## ordered K0.25Li0.75NbO2 (space group P-3m1), K_Nb–Nb_K double antisite, charge: 0
ML-r2SCAN results
ΔE for site exchange of a nearby atom pair: 7.6 eV

## monoclinic Ga2Se3(010) deposited on cubic Si(110), coincidence cell 2
ML-r2SCAN+rVV10 with HSE06 band edges results
VBO (Ga2Se3 relative to Si): -0.9 eV

## SmTi4GeRu (space group P4/nmm)
ML-r2SCAN results
plasma energy: 2.7 eV

## NpSc3Se2 (space group Immm)
ML-r2SCAN results
plasma energy: 2.3 eV

## NiLu2O5 (111) (space group C2/c), from the bulk band edges
ML-r2SCAN+U results
IP: 6.3 eV

## ZnNi7As2 (space group I4/mmm), migration of the Ni interstitial, path: the easiest
ML-r2SCAN on a learned potential's paths results
activation energy for migration: 0.6 eV

## ordered Ba2Sb0.5P0.5 (001) (space group P4/mmm)
ML-r2SCAN results
E_vac − EF: 2.3 eV

## Sr3Si2As4 (space group P21/c)
ML-r2SCAN+rVV10 results
average electron effective mass: 0.6 m_0